Read every value below as a machine-learned estimate of what the stated method would give, not as a calculation or measurement. Some random noise has been added.

With exchange and correlation described by ML-estimated HSE06, the E_bind for neutral pair from neutral constituents (positive = bound) for the Li_Si–Fe_Si center in elemental silicon is about 1.62 eV.
Modelling an interstitial Zr atom attached to a complex of one vacancy and three Te on adjoining lattice sites in Ge (remark: all defects neutral) with ML-estimated HSE06, one finds that the interstitial-to-cluster binding energy is 1.69 eV.
The short answer is that the ML-estimated HSE06 total binding energy (neutral cluster relative to all its separate neutral parts, positive if bound) for a single NSV defect in Ge is 4.30 eV.
The ML-estimated HSE06 functional places the binding energy (positive if they attract) (between neutral defects) for H on Si's site next to Ni on Si's site in diamond cubic Si (Fd-3m) at 1.4 eV.
